Neural-network predictions for possibly hypothetical materials (not simulated directly)

crystal & space group & functional & remark & result \\
\hline
Sr$_{2}$CaHf$_{2}$ZrO$_{9}$ & P2$_{1}$ & ML-r2SCAN+U, with HSE06's ε∞ & - & total (electronic + ionic) dielectric constant 32.6 \\
(11-1) monazite-type LaVO$_{4}$ surface & - & ML-r2SCAN & - & VBM depth below vacuum 7.43 eV \\
(105) TeSe surface & I4/mmm & ML-r2SCAN+rVV10 & - & WF 4.86 eV \\
Na$_{3}$TbI$_{6}$ & C2 & ML-r2SCAN+rVV10 & without LO-TO splitting & top zone-centre optical mode 168 cm⁻¹ \\